Neural-network predictions for possibly hypothetical materials:

ML-r2SCAN gives the (1 1 0) surface plane of BaBr2·2H2O (C2/c) (from the bulk band edges) a CBM depth below vacuum of 1.85 eV.
ML-r²SCAN+rVV10 gives Bi2Ga2Te5 (P-1) (T = 300 K) a percentage contribution of four-phonon processes to the scattering of heat-carrying phonons of 10.6.
ML-r2SCAN predicts that YAu2 (Cmcm) has an optical dielectric constant (imaginary part, 633 nm) of 17.8.
ML-HSE06 predicts that Y2Cr3S12 (P321) has an estimated lowest direct bandgap of 1.40 eV.
ML-r2SCAN predicts that ordered Ba0.875Ca0.125Ta4O11 (P312) has a maximum phonon gap of 21 cm-1.
ML-r2SCAN predicts that Co3Cu3BiRh (Cmmm) has a lattice vibrational free energy at 600 K of -168 meV per atom.
ML-r2SCAN predicts that W2MnCo (Pmmm) has an energy width ΔE of the hyperbolic window of 0.000 eV.
ML-r2SCAN predicts that In8Fe2Ni6Sb3Au (P-4m2) has a CIE L* of 78.5.
ML-r2SCAN gives Ni6CoRu (Cmmm) a ν of 0.300.
ML-r²SCAN+U gives Sr3Nb2SnO9 (P63/mmc) (T = 300 K) an isochoric heat capacity Cv of 2.22 MJ/(m³ K).
ML-r²SCAN+rVV10 predicts that cubic LaNi2(110) on top of PbFCl-type NdOCl(001) has a dipole potential step across the interface of -0.31 eV.
ML-r2SCAN predicts that Nb2BSn (P63/mmc) has an average interband dielectric loss factor ε″ over the 800–2500 nm band of 26.2.
ML-r²SCAN+U+rVV10 gives C6H20CuNiO16 (P-1) an energy separation to the next conduction band of the same spin of 1.47 eV.
ML-r²SCAN+rVV10 shifted to the HSE06 gap predicts that Mg2ZnCl6 (P-31m) has an estimated absorption onset energy minus bandgap of 0.158 eV.
ML-r2SCAN predicts that CoHg3Ir8S24 (P4/nmm) has a bandwidth of the spin-wave dispersion of 53 meV.
ML-r²SCAN+rVV10 gives Zr2SnO5 (P21/m) a Debye characteristic temperature of 395 K.